Estimated by a model fitted to DFT

bixbyite indium oxide, Mn<sub>i</sub>–O<sub>i</sub> pair by ML-estimated DFT-HSE06 -> binding energy (positive if they attract) (Mn_i(+3) + O_i(+1) → Mn_i–O_i(+4)) 0.04 eV
4H-SiC (P63mc), interstitial Co next to interstitial O by ML-estimated DFT-HSE06 (remark: shallow levels aren't counted) -> transition level above valence band (+2/+1) 0.64 eV
ferroelectric orthorhombic hafnium oxide, Nb<sub>Hf</sub>–P<sub>O</sub> pair by surrogate DFT-HSE06 -> binding energy (positive if they attract) (Fermi level at mid-gap) 1.05 eV
gallium antimonide (F-43m), migration of the Zr interstitial, zinc-blende, charge state +4 by ML-estimated DFT-r2SCAN -> migration barrier 1.71 eV
diamond-cubic germanium, P<sub>Ge</sub>–Sr<sub>Ge</sub> pair by ML-predicted DFT-HSE06 (remark: shallow levels aren't counted) -> transition level above valence band (0/-1) 0.28 eV
CaF2 (Fm-3m), Co migration by the interstitial mechanism, fluorite-type, charge +3 by ML-predicted DFT-r2SCAN -> migration barrier 2.48 eV
β-gallium oxide, Al<sub>Ga</sub>–N<sub>O</sub> pair by surrogate DFT-HSE06 (remark: shallow levels aren't counted) -> transition level above valence band (+3/+2) 0.88 eV
alumina (C2/m), V<sub>Al</sub>-mediated Ta<sub>Al</sub> diffusion, θ-phase, charge state -1 by surrogate DFT-HSE06 -> migration barrier 2.78 eV
alpha-gallium nitride, Sc<sub>Ga</sub>–Y<sub>Ga</sub> pair by ML-DFT-HSE06 -> binding energy (positive if they attract) (Fermi level at mid-gap) 0 eV
ZrSiO4 (I41/amd), Hf on Si's site next to Y on Zr's site by ML-predicted DFT-HSE06 -> binding energy (positive if they attract) (Hf_Si(+1) + Y_Zr(0) → Hf_Si–Y_Zr(+1)) 0.22 eV
zinc blende gallium arsenide (F-43m), As<sub>Ga</sub>–Mn<sub>Ga</sub> pair by ML-estimated DFT-HSE06 (remark: shallow levels aren't counted) -> transition level above valence band (+1/0) 0.69 eV
α-quartz silica (P3<sub>2</sub>21), Li<sub>Si</sub>–N<sub>i</sub> pair by ML-estimated DFT-HSE06 -> binding energy (positive if they attract) (Li_Si(-2) + N_i(0) → Li_Si–N_i(-2)) 2.99 eV
zinc blende boron nitride, F<sub>N</sub>–In<sub>B</sub> pair by ML-estimated DFT-HSE06 -> binding energy (positive if they attract) (Fermi level at the conduction band's bottom) 3.02 eV
zinc oxide (P6<sub>3</sub>mc), migration of the Mo interstitial, wurtzite, charge state +3 by ML-DFT-r2SCAN -> migration barrier 1.25 eV
ordered Hf<sub>0.5</sub>Zr<sub>0.5</sub>O<sub>2</sub> (Pc), O<sub>Hf</sub>–Fe<sub>i</sub> pair, an ordered alloy by ML-estimated DFT-HSE06 (remark: shallow levels aren't counted) -> transition level above valence band (+2/+1) 2.4 eV
IGZO (P2/m), Cd<sub>In</sub>–Ga<sub>i</sub> pair, an ordered alloy by surrogate DFT-HSE06 -> binding energy (positive if they attract) (between neutral defects) 3.5 eV